{"compound": "Al6 Bi3 Na3 Sb10", "space_group": "I-42d, #122", "system": "antisite antimony on the aluminum sublattice", "method": "ML-r2SCAN+rVV10 with HSE06 band edges", "remark": "further charges may be stable", "charge-state transition level (+1/0) referenced to the VBM [eV]": 0.47}
{"compound": "Ga1 Ir2 Nb2 Sb1", "space_group": "I-42d, #122", "system": "tungsten replacing antimony", "method": "ML-r2SCAN with HSE06 band edges", "remark": "further charges may be stable", "charge-state transition level (+1/0) referenced to the VBM [eV]": 0.73}
{"compound": "KOH·H2O", "space_group": "Cmc2_1, #36", "system": "calcium replacing potassium", "method": "ML-r2SCAN with HSE06 band edges", "remark": "further charges may be stable", "charge-state transition level (+1/0) referenced to the VBM [eV]": 6.27}
{"compound": "TlAlO3", "space_group": "Pna21", "system": "F on O's site", "method": "ML-r2SCAN with HSE06 band edges", "remark": "further charges may be stable", "charge-state transition level (+1/0) referenced to the VBM [eV]": 2.41}
{"compound": "ordered Cd0.75Zn0.25Te", "space_group": "I-42m, #121", "system": "thulium replacing cadmium", "method": "ML-HSE06", "remark": "further charges may be stable; 4f levels left out", "charge-state transition level (+1/0) referenced to the VBM [eV]": 1.71}
{"compound": "Ag2 F2 O6 Se2 Zr1", "space_group": "Cmce, #64", "system": "iodine replacing oxygen", "method": "ML-r2SCAN with HSE06 band edges", "remark": "further charges may be stable", "charge-state transition level (+1/0) referenced to the VBM [eV]": 1.56}
{"compound": "Fe1 O8 Ta3", "space_group": "P2_1/c, #14", "system": "interstitial hydrogen atom", "method": "ML-DD-RSH-CAM", "remark": "further charges may be stable", "charge-state transition level (+1/0) referenced to the VBM [eV]": 1.32}
{"compound": "SrP2", "space_group": "P21/c", "system": "O on P's site", "method": "ML-HSE06", "remark": "further charges may be stable", "charge-state transition level (+1/0) referenced to the VBM [eV]": 0.47}